| Compound | Symmetry | Theory | Hole DOS effective mass [m_0] |
|---|---|---|---|
| trigonal Cu₂TiCrO₄ | #164 | ML-r2SCAN+U | 9.6 |
| triclinic K₂Rb₃LiGa₂Sb₄ | #2 | ML-r2SCAN+rVV10 | 2.01 |
| orthorhombic NiSc₂NpO₈ | #65 | ML-r2SCAN+U | 5.1 |
| triclinic N₂₄H₂₂O₄ | #2 | ML-r2SCAN+rVV10 | 10.0 |
| monoclinic MoAlSeF₉ | #14 | ML-r2SCAN+rVV10 | 12.9 |
| orthorhombic LaBiZrO₅ | #61 | ML-r²SCAN | 6.2 |
| orthorhombic TlLiUS₃ | #63 | ML-r2SCAN+rVV10 | 7.9 |
| orthorhombic Ca₂BeO₃ | #44 | ML-r²SCAN | 2.62 |
| orthorhombic BaLaGa₃O₇ | #35 | ML-r²SCAN | 7.9 |
| monoclinic CsLaGeS₄ | #4 | ML-r2SCAN+rVV10 | 2.98 |
| monoclinic CsGa(SeO₄)₂ | #12 | ML-r2SCAN+rVV10 | 5.5 |
| C24H12Cl2O6 | P-1 | ML-r2SCAN+rVV10 | 6.7 |